Estimated by a model fitted to DFT

crystal; symmetry; system; method; remark; result
monoclinic HfO2; -; complex of a magnesium atom occupying a hafnium site and an extra, interstitial nickel atom; surrogate HSE06; shallow levels aren't counted; -1/-2 ionization level above the VBM 3.9 eV
bixbyite In2O3; -; C_O-Ta_In pair; ML-predicted HSE06; shallow levels aren't counted; ε(+1/0) − E_V 2.36 eV
Hf0.5Zr0.5O2 in hafnia's polar orthorhombic form, with Hf and Zr in alternate (001) planes; -; substitutional Lu on the Hf site next to an interstitial O atom; ML-estimated HSE06; shallow levels aren't counted; E(+2/+1) − E_VBM 0.57 eV
4H-SiC; P63mc; Pt at a C site beside P replacing a Si atom; ML-HSE06; shallow levels aren't counted; transition level above valence band (+3/+2) 0.07 eV
α-Al2O3; -; Ca at a site normally held by Al in the first coordination shell of one Be atom in place of a host Al atom; estimated HSE06; shallow levels aren't counted; ε(0/-1) above the valence band maximum 1.47 eV
diamond cubic Si; Fd-3m; interstitial Cl next to interstitial vanadium (V, which isn't a vacancy); ML-estimated HSE06; shallow levels aren't counted; (+/0) level relative to the valence band maximum 0.73 eV